Machine-learning estimates for known or invented materials:

formula & space group & case & method & remark & result \\
\hline
CsBiO₂ & Pnnm, No. 58 & - & ML-G0W0 with spin-orbit coupling & - & predicted band gap 4.38 eV \\
Na₅TaS₄Br₂ & Amm2, No. 38 & - & ML-r2SCAN+rVV10 & - & formation energy -1.45 eV/atom \\
In₀.₁₂₅Ga₀.₈₇₅As₀.₁₈₇₅Sb₀.₈₁₂₅/AlSb interface on a (001) Zn₀.₈₁₂₅Mg₀.₁₈₇₅Te substrate & - & - & ML-HSE06 with spin–orbit coupling & this method failed a lab check & electron barrier from the first layer into the second 0.75 eV \\
SrAs3 & C2/m & Ge on As's site & ML-HSE06 & further charges may be stable & transition level above valence band (0/-1) 0.00 eV \\
LaOs₂/O-terminated diamond(100) interface & - & - & ML-r²SCAN & - & interface energy -4.26 J/m² \\
La₄Zn₉Si₃Ni₄ & P1, No. 1 & (001) slab & ML-r²SCAN & - & adsorption energy of CO by r2SCAN -1.52 eV \\
Mg₃Ni₂Sn₃ & Cmcm, No. 63 & (010) slab & ML-RPBE & - & adsorption energy of COOH by RPBE -0.81 eV \\
Mg₂Si₂As₃P & C2, No. 5 & nickel substituting for magnesium & ML-r2SCAN with HSE06 band edges & further charges may be stable & transition level above valence band (0/-1) 1.16 eV \\
ZrW2 on AlAs(001) & - & - & ML-r²SCAN & - & interface energy 0.64 J/m² \\
P6/mmm La10Si8O3(10-10) on Fm-3m CoSi2(111) & - & - & ML-r2SCAN+rVV10 & this method failed a lab check & work of separation 2.39 J/m² \\
hexagonal AgAlO₂(10-10)/rhombohedral Ba₃As₂O₈(01-15) junction & - & - & ML-r2SCAN+rVV10 with HSE06 band edges & - & valence offset (film less substrate) 1.78 eV \\
IrTe₂ contact to ML HfS₂ & - & - & ML-r2SCAN+rVV10 with HSE06 band edges & this method failed a lab check & electron barrier 0.31 eV \\
SrZr₂(P₂O₇)₂ & C2/c, No. 15 & - & ML-r2SCAN+U and HSE06 & - & electronic permittivity 2.81 \\
amorphous Hf54Ni31Ta15 oxide & - & - & ML-r2SCAN with HSE06's shift & a learned potential made the glass; this method failed a lab check & predicted Tauc gap 4.75 eV \\
K2SrO2 & Pbcn & - & ML-HSE06 & - & predicted band gap 3.30 eV \\
monolayer MoSSe (S side down) on Mo(100) & - & - & ML-r2SCAN+rVV10 & - & unrelaxed work of separation 2.81 J/m² \\